Crystal, Symmetry, Functional, ε_2^inter(5 eV)
MgAu4Bi, F-43m, ML-r²SCAN, 5.71
LaYB2C3, No. 129, ML-r²SCAN, 6.14
Sc4Ti3Sn2Pd3, No. 164, ML-r²SCAN, 9.3
Y3Pt2Sn, Cmmm, ML-r²SCAN, 9.8
Cu3InS4, No. 115, ML-r2SCAN+rVV10, 6.13
HfMg2Ir9, No. 166, ML-r²SCAN, 7.93
Tb2Ni21B12Rh3, No. 131, ML-r²SCAN, 7.58
Cr5Rh6Al, No. 71, ML-r²SCAN, 7.91
HfZn5In2, No. 71, ML-r²SCAN, 5.41
Gd6FeGe2, No. 189, ML-r2SCAN+rVV10, 7.72
RhZnSi, No. 63, ML-r²SCAN, 11.0
Ba3Pd, C2/m, ML-r2SCAN+rVV10, 2.27